Output of a DFT surrogate for possibly hypothetical materials

SrPbGeO4 (space group P212121) was studied in ML-r2SCAN, where its electron effective mass equals 1.31 m_e. Sr2Tl2FeBr10 (space group P21/c) was studied in ML-r²SCAN+U+rVV10, where its electron effective mass equals 10.5 m_e. Within ML-r²SCAN+rVV10, ordered Cs$_{0.8}$Na$_{0.2}$Br (space group Immm) is found to have an electron effective mass of 0.39 m_e. BeB$_4$S$_7$ (space group C2) was studied in ML-r2SCAN, where its electron effective mass equals 0.45 m_e. NaBiCu2F8 (space group I422) was studied in ML-r2SCAN, where its electron effective mass equals 19.2 m_e. Within ML-r²SCAN+rVV10, CdCs$_2$Te$_2$ (space group P$\bar{4}$3m) is found to have an electron effective mass of 0.264 m_e. Within ML-r²SCAN, without spin-orbit coupling, over all directions, InGeS$_3$ (space group R$\bar{3}$) is found to have an electron effective mass of 0.227 m_e. Ag$_3$Gd$_2$FrTe$_5$ (space group Cmcm) was studied in ML-r²SCAN+rVV10, where its electron effective mass equals 0.93 m_e. AgNa$_2$RbBr$_4$ (space group Cmcm) was studied in ML-r²SCAN+rVV10, where its electron effective mass equals 0.38 m_e. C$_8$H$_4$F$_4$P$_2$O$_4$ (space group P2/c) was studied in ML-r²SCAN+rVV10, where its electron effective mass equals 4.2 m_e. C$_{13}$H$_{17}$N$_7$O (space group P$\bar{1}$) was studied in ML-r²SCAN+rVV10, where its electron effective mass equals 6.8 m_e. Within ML-r²SCAN+rVV10, EuBa$_2$PCl$_3$ (space group P4/mmm) is found to have an electron effective mass of 0.51 m_e. Within ML-r²SCAN+rVV10, Cs$_2$GeP$_2$ (space group P2/m) is found to have an electron effective mass of 1.01 m_e. cobalt(II) metasilicate (space group R$\bar{3}$) was studied in ML-r²SCAN+U, where its electron effective mass equals 21.7 m_e. Er$_2$Te$_5$O$_{13}$ (space group P$\bar{1}$) was studied in ML-r²SCAN+rVV10, where its electron effective mass equals 1.52 m_e. Na2InGeO3N (space group Pmn21) was studied in ML-r2SCAN, where its electron effective mass equals 0.32 m_e.